Rough figures, taken from calculations and perturbed at random

2H-aluminum nitride, Ge-Li pair (Ge_Al–Li_Al) / approximate HSE06 / binding energy (positive if they attract) (Ge_Al(+1) + Li_Al(0) → Ge_Al–Li_Al(+1)): -0.02 eV
alpha-Al2O3 (R-3c), Mg on Al's site next to Mg on Al's site / approximate HSE06 / binding energy (positive if they attract) (between neutral defects): 0.78 eV
beta-gallium oxide (C2/m), C-C pair (C_O–C_O) / approximate HSE06 / binding energy (positive if they attract) (C_O(0) + C_O(+1) → C_O–C_O(+1)): 2.61 eV
fluorite calcium fluoride, Na-vacancy pair (Na_Ca–V_Ca) / approximate HSE06 (remark: the host may rearrange around Na_Ca–v_Ca(0); the host may rearrange around v_Ca(0)) / binding energy (positive if they attract) (between neutral defects): 0.78 eV
bixbyite yttrium oxide, Al-Zr pair (Al_Y–Zr_Y) / approximate HSE06 / binding energy (positive if they attract) (Al_Y(0) + Zr_Y(0) → Al_Y–Zr_Y(0)): 0.18 eV
2H-tungsten disulfide (P63/mmc), O-H pair (O_S–H_i) / approximate HSE06 / binding energy (positive if they attract) (O_S(0) + H_i(0) → O_S–H_i(0)): 0.55 eV
monoclinic InGaZnO4 (IGZO) (P2/m), Zn-H pair (Zn_Ga–H_i), compositionally ordered alloy / approximate HSE06 / binding energy (positive if they attract) (between neutral defects): 2.56 eV
monoclinic zirconia, Cl-F pair (Cl_O–F_i) / approximate HSE06 (remark: F_i can rearrange into a lower defect) / binding energy (positive if they attract) (Cl_O(0) + F_i(-1) → Cl_O–F_i(-1)): 1 eV
diamond cubic Si (Fd-3m), As on Si's site next to Pt on Si's site / approximate HSE06 / binding energy (positive if they attract) (Fermi level at the conduction band's bottom): 1.27 eV
alpha-gallium nitride, Fe-Zn pair (Fe_Ga–Zn_Ga) / approximate HSE06 / binding energy (positive if they attract) (Fe_Ga(0) + Zn_Ga(-1) → Fe_Ga–Zn_Ga(-1)): -0.23 eV
hexagonal La2O3 (P-3m1), Zr on La's site next to interstitial O / approximate HSE06 (remark: the host may rearrange around Zr_La–O_i(-3)) / binding energy (positive if they attract) (Fermi level at the conduction band's bottom): 0.36 eV
monoclinic hafnium oxide (P21/c), S-Ta pair (S_O–Ta_Hf) / approximate HSE06 (remark: a level of S_O–Ta_Hf may be missing) / binding energy (positive if they attract) (between neutral defects): 0.53 eV
HfZrO4 (Pc), La on Hf's site next to a vacancy of O, an ordered alloy / approximate HSE06 / binding energy (positive if they attract) (La_Hf(-1) + v_O(+2) → La_Hf–v_O(+1)): 1.19 eV
tetragonal strontium titanate, F-vacancy pair (F_O–V_O) / approximate HSE06 (remark: sensitive to the host's soft mode; the perfect host can distort, which the reference lacks) / binding energy (positive if they attract) (Fermi level at mid-gap): -0.17 eV
rhombohedral LaAlO3 (R-3c), F on O's site next to N on O's site / approximate HSE06 / binding energy (positive if they attract) (Fermi level at mid-gap): 0.51 eV
cubic boron nitride, Si-vacancy pair (Si_B–V_N) / approximate HSE06 (remark: v_N can rearrange into a lower defect) / binding energy (positive if they attract) (between neutral defects): 5.21 eV